Estimates for ideal, clean interfaces

- Cmcm DyCl3(010) on F-43m CdS(110): ML-predicted r2SCAN+rVV10 ideal work of separation 0.21 J/m2